# Surrogate-model predictions

| Compound | Space group | Method | CBM effective mass [m_0] |
|---|---|---|---|
| Sr2(CN2)Cl2 | P31 | ML-DFT (r2SCAN) | 0.5 |